Q: What does ML-r²SCAN+rVV10 give for amorphous Ti68P32 oxide (remark: a learned potential made the glass)?
A: The formation energy is -3.00 eV/atom.